Estimates for ideal, clean interfaces

According to estimated r²SCAN+rVV10, P21/m Pt6Si5(001)/I4/mcm Zr2Ni(211) has a work of separation of 4.21 J/m².

At the estimated r²SCAN+rVV10 level, Cmcm SrSn(111)/I-42d MgGeP2(110) (remark: this method failed a lab check: work of separation) shows a work of separation of 1.27 J/m².

According to estimated r²SCAN+rVV10, Pm-3n V3Si(110)/Im-3 IrSb3(110) (remark: this method failed a lab check: work of separation) has a work of separation of 3.44 J/m².

At the estimated r²SCAN+rVV10 level, P2/c ScNbO4(110) on F-43m CdSe(110) shows a work of separation of 0.46 J/m².